Task: estimate the ML model of a dielectric-dependent hybrid with spin–orbit coupling result for the β-In0.5Al1.5O3/β-Ga1.5Al0.5O3 heterojunction (substrate: β-Al0.5Ga1.5O3(001)) (remark: this method failed a lab check).
Answer: hole barrier from the first layer into the second -0.2 eV

Task: estimate the ML model of a dielectric-dependent hybrid with spin–orbit coupling result for the BiAlO3/Pb0.5Ba0.5ZrO3 heterojunction (substrate: K0.5Na0.5NbO3(001)) (remark: this method failed a lab check).
Answer: hole barrier from the first layer into the second -0.2 eV